None of the values below was calculated or measured; each is a machine-learned estimate of what the named method would yield. Some random noise has been added.

Based on surrogate r2SCAN, the interface segregation energy for TaMoN on Si(001) with an extra Cr atom between lattice sites at the interface (remark: an idealized interface) is estimated at -2.62 eV.
The surrogate HSE06 value of the binding energy for a complex of the Nb_i defect and the Ti_Hf substitutional defect at nearest-neighbour separation in HfO2 (Pca21) (remark: all defects neutral) is 1.8 eV.
Checked the surrogate HSE06 complex binding energy (sum of the two neutral formation energies minus that of the neutral pair) for Zr substituting for Si and the Mg-on-Ge substitution in adjacent positions in the SiGe, ordered as zinc blende (the real alloy is random) lattice and got 1.99 eV.
Turning to the O_i defect at the interface that SiGe(110) forms with Cd (hcp) (remark: an idealized interface), the surrogate r2SCAN interface segregation energy (lowest-energy interface site minus semiconductor bulk site) amounts to about -1.5 eV.
Next is a defect pair in SiGe, ordered as zinc blende (the real alloy is random) with the Cd-on-Ge substitution next to an interstitial Pd atom, where surrogate HSE06 puts the association energy (energy released on pairing, with all species neutral) at about 1.8 eV.
Within surrogate HSE06, the pair binding strength (energy by which the neutral pair lies below its separate neutral constituents) for a single Ti interstitial in the first coordination shell of Fe at an interstitial site in silicon comes to about 1.43 eV.
The surrogate HSE06 prediction for the binding energy (cost of moving the two defects far apart, all species neutral) of one Ru atom in place of a host Hf atom and the Ag-on-Hf substitution side by side in monoclinic HfO2 is 0.94 eV.
